ML estimates for real and hypothetical materials:

ML-r2SCAN+rVV10 run on Mo₂S₃(101) slab in P1̄, no. 2 finished: surface formation energy = 0.5 J/m2
ML-r²SCAN run on interface between Ta₃Sn and Si (001), with P segregation finished: interfacial energy = 0.7 J/m2
ML-r2SCAN+rVV10 run on monolayer MoSSe (Se side down) on As(0001) finished: work of adhesion W_adh for rigid separation = 0.3 J/m2
ML-r2SCAN with HSE06 band edges run on Rb₃Na₁₅SbP₁₄ in P2₁, no. 4, V_{Rb}, in the growth that favours it most (remark: further charges may be stable) finished: E_form (EF at midgap) = 0.4 eV
ML-r²SCAN run on CaMgGe2As3P in Cc finished: predicted VBM–CBM gap = 1.0 eV
ML-r2SCAN+rVV10 with HSE06 band edges run on LiOCN in Pnma, no. 62, V_{C} (remark: further charges may be stable) finished: acceptor ionization energy (0/-) = 4.1 eV
ML-r²SCAN run on BaSrV₄N₈ in P3̄1m, no. 162, at 300 K finished: isotopically pure lattice thermal conductivity = 6 W/(m·K)
ML-r2SCAN with HSE06's shift run on glassy Ba₀.₄₂Hf₀.₄Al₀.₁₈O₁.₄₉ (remark: a learned potential made the glass; this method failed a lab check) finished: predicted Tauc bandgap Eg = 5.3 eV